Properties predicted by machine learning (not simulated directly):

[ML-DFT-r2SCAN] Cd3S2Sb2 (C2/m): shear modulus of elasticity = 17.2 GPa
[ML-DFT-r2SCAN] GeLi4O6Si (Pmn21): hole eff. mass = 6.0 m0
[ML-DFT-r2SCAN] CoFe3GaPo3 (Pmn21) (remark: without LO-TO splitting): top zone-centre optical mode = 272 cm-1
[ML-DFT-r2SCAN] Fe8La5Mn3S3Sb5 (R3): enthalpy of formation = -0.72 eV per atom